Every entry in this file is a machine-learned estimate of what the listed functional would return, not a calculated or measured result. Some random noise has been added.

Next is the nearest-neighbour configuration of the Co_i defect and Ga on the Si sublattice in Si, where ML-estimated HSE06 puts the neutral-state binding energy at about 1.5 eV.
For the interstitial trapping energy of one Nb atom in an interstitial position trapped by a complex of one vacancy and two Mg on adjoining lattice sites in germanium (remark: all defects neutral), ML-estimated HSE06 yields 2.0 eV.
The segregation energy (negative when the best interface site is more stable than a site inside the semiconductor) that ML-estimated r2SCAN assigns to a substitutional In atom at the interface of Si(001) with an overlayer of AuCu3 (remark: an idealized interface) is about -1.41 eV.
Based on ML-estimated r2SCAN+rVV10, the relaxed work of adhesion for Sc(0001) bonded to TiSi-ended Mn5Si3-type Ti5Si3(0001) with 3.5 atoms of Mn per square nanometre in between (remark: this method has passed no lab check, and failed one on pairs that react) is estimated at 3.4 J/m².
The ML-estimated HSE06 number for the pair binding energy (neutral charge states, negative if unbound) of a defect pair in Si (Fd-3m) with vanadium occupying one Si site next to Ba at a site normally held by Si is about 3.7 eV.
[ML-estimated HSE06] The pair dissociation energy (energy needed to split the neutral pair into isolated neutral defects) for an extra Na atom between lattice sites directly beside the As-on-B substitution in bulk hexagonal BN is about 1.88 eV.
According to ML-estimated r2SCAN, the best-site segregation energy (interface minus semiconductor interior) for an interstitial Sc atom at the plane of contact between YGe and Si(001) (remark: an idealized interface) equals about -1.8 eV.
Next is substitutional Te on the Si site at the NiGe (MnP type)/Si(001) interface (remark: an idealized interface), where ML-estimated r2SCAN puts the segregation energy (minimum dopant energy over interface sites minus its energy within the semiconductor) at -2.40 eV.
Density functional theory with ML-estimated r2SCAN+rVV10 puts the separation energy per unit area (after relaxation, impurity kept on the side that minimizes the energy) for the Ta(110)/HfO2(001) (tetragonal zirconia structure) junction incorporating an amount of Cl equivalent to 0.20 ML (remark: this method failed a lab check: a work of adhesion's change between two substrates) at about 1.0 J/m2.
